Al4Co5Mn2 (space group Cmcm); ML-r2SCAN; unscreened plasma frequency: 3.1 eV
ULaAg10 (space group Cm); ML-r2SCAN; unscreened plasma frequency: 2.9 eV
AlMg4Sr5 (space group P4/mmm); ML-r2SCAN; unscreened plasma frequency: 4.0 eV
Hf2Ni4ScTa3Zr8 (space group P-1); ML-r2SCAN; unscreened plasma frequency: 2.2 eV
Ca21Ir7Mg3PdSi16 (space group P4mm); ML-r2SCAN; unscreened plasma frequency: 2.0 eV
Ag6Al2PtSbYb2 (space group P-62m); ML-r2SCAN; unscreened plasma frequency: 3.5 eV
CuLaRhSi2 (space group I-4m2); ML-r2SCAN; unscreened plasma frequency: 4.5 eV
AgAu3Cu4Sr2 (space group P-4m2); ML-r2SCAN; unscreened plasma frequency: 4.8 eV
Pd2PtY2 (space group C2/c); ML-r2SCAN; unscreened plasma frequency: 3.0 eV
CeW2Si2 (space group I4/mmm); ML-r2SCAN; unscreened plasma frequency: 3.1 eV
CoScZr (space group Cmc21); ML-r2SCAN; unscreened plasma frequency: 2.2 eV
FeGe2MnNY2 (space group Pm); ML-r2SCAN; unscreened plasma frequency: 1.6 eV